These calculated values have been blurred a little, so none is exact

According to approximate r²SCAN, H migration by the interstitial mechanism in YOF (R-3m) (rhombohedral, charge -1) has a migration barrier (in all three dimensions) of 0.49 eV.

According to approximate r²SCAN, Pt_i diffusion in 3C-carborundum (F-43m, #216) (q=0) has a migration barrier (in all three dimensions) of 2.21 eV.

According to approximate HSE06, a vacancy of O next to a vacancy of O in rutile GeO2 (P42/mnm) (remark: v_O–v_O(+4) may not be converged) has a binding energy (positive if they attract) (v_O(+2) + v_O(+2) → v_O–v_O(+4)) of -0.52 eV.

According to approximate HSE06, interstitial O in m-hafnium(IV) oxide has a transition level above valence band (0/-2) of 2.7 eV.

According to approximate HSE06, Al on Zn's site next to Li on Zn's site in wurtzite ZnO (P63mc) (remark: Li_Zn probably holds its hole too weakly here) has a binding energy (positive if they attract) (Al_Zn(+1) + Li_Zn(-1) → Al_Zn–Li_Zn(0)) of 0.52 eV.

At the approximate HSE06 level, Ge at the Al position paired with Be at the Al position in wurtzite aluminium nitride (P6_3mc, #186) shows a transition level above valence band (+1/0) of 0.22 eV.

According to approximate HSE06, a vacancy on the Sn sublattice paired with Sb at the Sn position in rutile tin(IV) oxide (remark: Sb_Sn–v_Sn can rearrange into a lower defect) has a transition level above valence band (-2/-3) of 2.99 eV.

According to approximate HSE06, a vacancy of Cd next to a vacancy of Te in zinc-blende CdTe (F-43m) has a binding energy (positive if they attract) (v_Cd(-2) + v_Te(+2) → v_Cd–v_Te(0)) of 1.82 eV.

According to approximate HSE06, a vacancy on the W sublattice paired with a vacancy on the W sublattice in tungstenite (tungsten(IV) sulfide) (P6_3/mmc, #194) has a binding energy (positive if they attract) (between neutral defects) of 2.48 eV.

At the approximate HSE06 level, F at the N position paired with Ca at the Ga position in wurtzite gallium mononitride (P6_3mc, #186) shows a binding energy (positive if they attract) (Ca_Ga(-1) + F_N(+2) → Ca_Ga–F_N(+1)) of 1.92 eV.

According to approximate HSE06, a Mn interstitial defect paired with a substitutional Au atom in diamond cubic elemental silicon (Fd-3m, #227) has a transition level above valence band (+1/0) of 0.54 eV.

According to approximate HSE06, a vacancy on the P sublattice paired with a vacancy on the In sublattice in zinc-blende indium monophosphide has a transition level above valence band (0/-2) of 1.03 eV.

At the approximate r²SCAN level, La_i diffusion in hexagonal boron nitride (P6_3/mmc, #194) (q=+3) shows a migration barrier (within the (0 0 1) plane) of 0.17 eV.

According to approximate HSE06, Hf on Y's site next to Si on Y's site in cubic Y2O3 (Ia-3) has a transition level below conduction band (+3/+2) of 4.56 eV.

At the approximate HSE06 level, F on O's site next to Zr on La's site in hexagonal La2O3 (P-3m1) shows a transition level above valence band (0/-1) of 4.6 eV.

At the approximate HSE06 level, Mg at the Si position paired with As at the Si position in alpha-quartz silicon(IV) oxide (P3_221, #154) (remark: the host may rearrange around As_Si–Mg_Si(+1); the host may rearrange around Mg_Si(0)) shows a binding energy (positive if they attract) (As_Si(+1) + Mg_Si(0) → As_Si–Mg_Si(+1)) of 1.07 eV.